At the ML-r2SCAN meta-GGA level, the (201) monoclinic CrPd6Au2 surface (P2/m) shows a work function φ of 5.02 eV.